Crystal, Space group, Theory, Result
PtAl2Lu6Sm12O31, P1, ML-r2SCAN+U, vibrational free energy (298 K) 26 meV/atom
ZnPd4Sr2Si3, P-4m2, ML-DFT (r2SCAN), Poisson ratio 0.355
RhNbO4, Pmn21, ML-r2SCAN+rVV10 shifted to the HSE06 gap, efficiency of an ideal solar cell 0.5 μm thick by direct absorption 9.0 %
ZrScTi2Al7, Imm2, ML-DFT (r2SCAN), unscreened plasma energy of free electrons 3.04 eV